| crystal | symmetry | system | method | result |
|---|---|---|---|---|
| CNiSn | Pnma | (101) surface | ML-RPBE | adsorption energy of H by RPBE -0.13 eV |
| orthorhombic HfSiGe₃W(011) | Immm | - | ML-r²SCAN | adsorption energy of F by r2SCAN -1.20 eV |
| monoclinic Cu₆AlO₈(010) | Cm | - | ML-r²SCAN | adsorption energy of H2O by r2SCAN -1.11 eV |
| orthorhombic ZrPdZn(001) | Cmcm | - | an ML model of the study of adsorption in HSE06 (starting from r2SCAN's structures) | adsorption energy of H by HSE06 -0.67 eV |
| orthorhombic Ni₃GeS₅(110) | Pmn2₁ | - | ML-r²SCAN | adsorption energy of H by r2SCAN -0.23 eV |
| CePtAs | P63/mmc | (10-12) surface | ML-r²SCAN | adsorption energy of CH3 by r2SCAN 0.13 eV |
| orthorhombic CdIn₂SiN₄(110) | Pmn2₁ | - | ML-BEEF-vdW, on RPBE's structures | adsorption energy of H by BEEF-vdW -0.90 eV |
| orthorhombic KPt₄Se₂(010) | Cmmm | - | ML-r²SCAN | adsorption energy of H by r2SCAN 0.17 eV |
| GeSe2 | I-42d | (100) surface | ML-r²SCAN | adsorption energy of F by r2SCAN 0.17 eV |
| Zn2Pd4SbTl | Pbam | (201) surface | an ML model of the study of adsorption in HSE06 (starting from r2SCAN+rVV10's structures) | adsorption energy of O by HSE06 1.45 eV |
| tetragonal YSc₂Mg₅(301) | I4/mmm | - | an ML model of the study of adsorption in HSE06+D4 (starting from r2SCAN's structures) | adsorption energy of H by HSE06+D4 -1.17 eV |
| rhombohedral In₇Se₁₀(10-10) | R32 | - | ML-RPBE | adsorption energy of OH by RPBE 0.51 eV |
| tetragonal Y₄C₅(001) | I4/m | - | an ML model of the study of adsorption in HSE06 (starting from r2SCAN's structures) | adsorption energy of H2O by HSE06 -0.82 eV |
| ZrSiSb | P4/nmm | (101) surface | ML-RPBE | adsorption energy of O by RPBE -1.10 eV |
| tetragonal Y₆AuGe(112) | P4/mmm | - | ML-RPBE | adsorption energy of H by RPBE -0.96 eV |
| orthorhombic CaLa₄NpTe₆(110) | Pnma | - | an ML model of the study of adsorption in HSE06+D4 (starting from r2SCAN+rVV10's structures) | adsorption energy of CO by HSE06+D4 -1.43 eV |
| ScAu4P2 | P42/mnm | (211) surface | ML-RPBE | adsorption energy of N by RPBE 0.42 eV |
| orthorhombic Fe₂MnAl(113) | Amm2 | - | an ML model of the study of adsorption in HSE06 (starting from r2SCAN's structures) | adsorption energy of S by HSE06 -2.32 eV |
| Ba8NbSi8W3 | I4mm | (110) surface | ML-RPBE | adsorption energy of H by RPBE -0.53 eV |
| double perovskite Sr₂InSbO₆(10-1) | - | - | an ML model of the study of adsorption in HSE06 (starting from r2SCAN's structures) | adsorption energy of S by HSE06 -0.06 eV |
| monoclinic W₃Al₂InSi₃(201) | C2 | - | an ML model of the study of adsorption in HSE06+D4 (starting from r2SCAN's structures) | adsorption energy of O by HSE06+D4 -1.36 eV |
| orthorhombic TePt₂(311) | Cmmm | - | an ML model of the study of adsorption in HSE06 (starting from r2SCAN+rVV10's structures) | adsorption energy of S by HSE06 -0.45 eV |
| orthorhombic Ta₃BN₂(010) | Immm | - | an ML model of the study of adsorption in HSE06+D4 (starting from r2SCAN's structures) | adsorption energy of N by HSE06+D4 -0.71 eV |
| tetragonal Ba₃SrGaBi₄(001) | P4/mbm | - | ML-RPBE | adsorption energy of OH by RPBE -0.70 eV |